Rough figures, taken from calculations and perturbed at random

HfZrO4 (hafnium zirconium oxide) (space group No. 7), yttrium substitutional on hafnium adjacent to a tantalum substitutional on hafnium, atomically ordered alloy by approximate HSE06 -> complex binding energy for neutral pair from neutral constituents (> 0 is attractive) 4.22 eV
monoclinic Ga2O3, oxygen-site vacancy adjacent to a tin substitutional on gallium by approximate HSE06 (remark: Sn_Ga–v_O(+3) has rearranged away from the named sites) -> complex binding energy for (Sn(Ga)-V(O))^{•••} from Sn(Ga)^{•} + V(O)^{••} (> 0 is attractive) -1.13 eV
wurtzite GaN (space group P63mc), C on Ga's site next to Mn on Ga's site by approximate HSE06 -> complex binding energy for n-type limit, EF = Ec (> 0 is attractive) 0.83 eV
monoclinic ZrO2 (space group P21/c), Ga on Zr's site next to a vacancy of O by approximate HSE06 -> complex binding energy for neutral pair from neutral constituents (> 0 is attractive) 3.74 eV
C (space group Fd-3m), Sn on C's site next to Sn on C's site by approximate HSE06 (remark: Sn_C–Sn_C(-2) may not be converged) -> complex binding energy for (Sn(C)-Sn(C))′′ from Sn(C)^{×} + Sn(C)^{×} + 2 e⁻ (> 0 is attractive) -3.06 eV
baddeleyite-type HfO2, silicon substitutional on hafnium adjacent to a lutetium substitutional on hafnium by approximate HSE06 (remark: the host may rearrange around Lu_Hf–Si_Hf(+1)) -> complex binding energy for Fermi level at the host's own trapped hole's level (> 0 is attractive) 0.39 eV
4H-SiC, phosphorus substitutional on silicon adjacent to a chlorine substitutional on carbon by approximate HSE06 -> complex binding energy for (Cl(C)-P(Si))′ from Cl(C)′ + P(Si)^{•} + e⁻ (> 0 is attractive) 1.92 eV
Si, nitrogen interstitial defect adjacent to sulfur on a lattice site by approximate HSE06 -> complex binding energy for neutral pair from neutral constituents (> 0 is attractive) 1.78 eV
hexagonal BN, silicon substitutional on boron adjacent to antisite boron on the nitrogen sublattice by approximate HSE06 -> complex binding energy for neutral pair from neutral constituents (> 0 is attractive) 1.77 eV
Ge, tin on a lattice site adjacent to carbon on a lattice site by approximate HSE06 -> complex binding energy for neutral pair from neutral constituents (> 0 is attractive) 0.57 eV
quartz (SiO2) (space group No. 154), copper interstitial defect adjacent to a nitrogen substitutional on oxygen by approximate HSE06 -> complex binding energy for (N(O)-Cu(i))^{×} from N(O)′ + Cu(i)^{•} (> 0 is attractive) 2.31 eV
InGaZnO4 (indium gallium zinc oxide) (space group No. 10), lithium substitutional on zinc adjacent to a hafnium substitutional on indium, atomically ordered alloy by approximate HSE06 -> complex binding energy for neutral pair from neutral constituents (> 0 is attractive) 2.75 eV